Surrogate-model predictions

At the ML-r2SCAN+rVV10 level, orthorhombic InGaN2 (010) [wurtzite (10-10)] deposited on cubic MgAl2O4 (111) shows a work of separation of 2.68 J/m².

According to ML-r2SCAN+rVV10, cubic LuMg (100) deposited on cubic BN (100) (remark: this method failed a lab check: work of separation) has a work of separation of 5.15 J/m².

At the ML-r2SCAN+rVV10 level, cubic K (111) deposited on cubic Nb3Au (111) shows a work of separation of 1.15 J/m².

According to ML-r2SCAN+rVV10, Pm-3m SrTiO3(100) on P42/mnm MnO2(100) has a work of separation of 1.22 J/m².

At the ML-r2SCAN+rVV10 level, hexagonal C (0001) deposited on monoclinic GdTaO4 (010) (remark: this method failed a lab check: work of separation) shows a work of separation of 0.25 J/m².

According to ML-r2SCAN+rVV10, cubic NdHg (111) deposited on monoclinic Nb2O5 (100) (remark: this method failed a lab check: work of separation) has a work of separation of 1.95 J/m².

According to ML-r2SCAN+rVV10, orthorhombic NiSi (001) deposited on tetragonal LaOCl (001) (remark: this method failed a lab check: work of separation) has a work of separation of 0.41 J/m².

At the ML-r2SCAN+rVV10 level, orthorhombic Cu2GeTe3 (101) deposited on trigonal CaMg2N2 (0001) (remark: this method failed a lab check: work of separation) shows a work of separation of 0.95 J/m².

According to ML-r2SCAN+rVV10, orthorhombic Rb2PtS2 (011) deposited on hexagonal CdSe (10-10) has a work of separation of 0.39 J/m².

At the ML-r2SCAN+rVV10 level, tetragonal AcOCl (001) deposited on tetragonal MgF2 (100) shows a work of separation of 0.46 J/m².

At the ML-r2SCAN+rVV10 level, monoclinic HfTe3 (001) deposited on cubic YH2 (111) shows a work of separation of 1.2 J/m².

At the ML-r2SCAN+rVV10 level, cubic NdN (100) deposited on orthorhombic CsS (011) shows a work of separation of 0.42 J/m².

According to ML-r2SCAN+rVV10, Ni (111) bonded to O-ended PdCoO2 (0001) (remark: this method has passed no lab check, and failed one on pairs that react) has a work of separation of 3.68 J/m².

At the ML-r2SCAN+rVV10 level, cubic YSe (100) deposited on hexagonal YSi2 (11-20) shows a work of separation of 1.33 J/m².

At the ML-r2SCAN+rVV10 level, Pm-3m Sc3InN(110) on R-3 Ba2BiSbO6(11-20) (remark: this method failed a lab check: work of separation) shows a work of separation of 3.99 J/m².

At the ML-r2SCAN+rVV10 level, rhombohedral MgPSe3 (0001) deposited on orthorhombic AlInN2 (110) [wurtzite (10-10)] shows a work of separation of 0.51 J/m².

According to ML-r2SCAN+rVV10, Pm-3m TmAu(100) on Pca21 HfO2(110) (remark: this method failed a lab check: work of separation) has a work of separation of 2.24 J/m².

According to ML-r2SCAN+rVV10, cubic ZrW2 (110) deposited on monoclinic Ba2TiO4 (10-1) (remark: this method failed a lab check: work of separation) has a work of separation of 1.87 J/m².

According to ML-r2SCAN+rVV10, cubic ScSb (100) deposited on cubic TbZn (110) has a work of separation of 1.65 J/m².

According to ML-r2SCAN+rVV10, cubic YbIn (110) deposited on tetragonal Nb3Si (100) has a work of separation of 2.32 J/m².

At the ML-r2SCAN+rVV10 level, Pm-3m LaZn(110) on Fd-3m LaRh2(100) shows a work of separation of 2.77 J/m².

At the ML-r2SCAN+rVV10 level, Pmmn Ag3Sn(100) on P63/mmc InGaO3(0001) (remark: this method failed a lab check: work of separation) shows a work of separation of 0.75 J/m².

According to ML-r2SCAN+rVV10, cubic LuMg (100) deposited on orthorhombic MgSiN2 (100) (remark: this method failed a lab check: work of separation) has a work of separation of 2.43 J/m².

According to ML-r2SCAN+rVV10, hexagonal CrSb (0001) deposited on cubic PdGa (111) has a work of separation of 2.67 J/m².

At the ML-r2SCAN+rVV10 level, hexagonal YGa2 (10-11) deposited on monoclinic Y2Si2O7 (110) (remark: this method failed a lab check: work of separation) shows a work of separation of 1.32 J/m².

According to ML-r2SCAN+rVV10, cubic IrP3 (100) deposited on monoclinic InTaO4 (010) has a work of separation of 0.83 J/m².

According to ML-r2SCAN+rVV10, Fm-3m La(100) on Fm-3m InTe(110) has a work of separation of 2.06 J/m².

At the ML-r2SCAN+rVV10 level, rhombohedral BaSnF6 (11-20) deposited on tetragonal CuGaS2 (101) shows a work of separation of 0.34 J/m².

According to ML-r2SCAN+rVV10, cubic Au (100) deposited on trigonal Ag2F (01-11) has a work of separation of 1.75 J/m².

According to ML-r2SCAN+rVV10, I4/mmm Sr2TiO4(001) on P42/mnm GeO2(100) has a work of separation of 0.55 J/m².

At the ML-r2SCAN+rVV10 level, rhombohedral Ca2Pt3O8 (0001) deposited on rhombohedral RbSmO2 (0001) shows a work of separation of 1.05 J/m².

According to ML-r2SCAN+rVV10, cubic Au (100) deposited on cubic NdSb (100) has a work of separation of 1.73 J/m².